Neural-network predictions (not calculations):

monoclinic Cu6Se2O [C2/m] / ML-r2SCAN / ħω_p: 1.07 eV
rhombohedral LiPuF6 [R-3], calculated at 300 K / ML-r2SCAN+U+rVV10 / lattice thermal conductivity without isotope scattering: 1.94 W/(m K)
orthorhombic BiCTe2 [Pnma] / ML-r2SCAN+rVV10 / predicted band gap: 0.00 eV
(021)-oriented triclinic LaScC2 surface [P-1] / ML-r2SCAN+rVV10 / WF: 2.67 eV
tetragonal Cd2OSe [I-42d], substitutional N on the O site / ML-HSE06 (remark: further charges may be stable) / charge-state transition level (0/−1) referenced to the VBM: 0.74 eV
C5H6AgP3O2 [Fdd2] / ML-r2SCAN+rVV10 / effective mass of holes: 2.81 m_e
tetragonal MgCoSc4O8 [I-4m2], calculated at 300 K / ML-r2SCAN+U / lattice thermal conductivity without isotope scattering: 18.2 W/(m K)
orthorhombic Hf3MgNb11N18 [Amm2] / ML-r2SCAN / elastic shear modulus: 169 GPa